{"formula": "Y2ScPt4Si3", "sg": "No. 115", "xc": "ML-r2SCAN meta-GGA", "bulk modulus (K) [GPa]": 151}
{"formula": "Cs8Nd4Be3Zn2P2", "sg": "No. 8", "xc": "ML-r2SCAN+rVV10", "bulk modulus (K) [GPa]": 11}
{"formula": "Sr3Mn2SO9", "sg": "No. 26", "xc": "ML-r2SCAN+U", "bulk modulus (K) [GPa]": 88}
{"formula": "ScTi3PtN3", "sg": "No. 15", "xc": "ML-r2SCAN meta-GGA", "bulk modulus (K) [GPa]": 225}
{"formula": "LuCu2Ge2", "sg": "No. 200", "xc": "ML-r2SCAN meta-GGA", "bulk modulus (K) [GPa]": 111}
{"formula": "MgTe10P10", "sg": "No. 174", "xc": "ML-r2SCAN+rVV10", "bulk modulus (K) [GPa]": 20}
{"formula": "Nb2Co3Ga2", "sg": "No. 160", "xc": "ML-r2SCAN meta-GGA", "bulk modulus (K) [GPa]": 190}
{"formula": "MnGeF", "sg": "No. 166", "xc": "ML-r2SCAN meta-GGA", "bulk modulus (K) [GPa]": 53}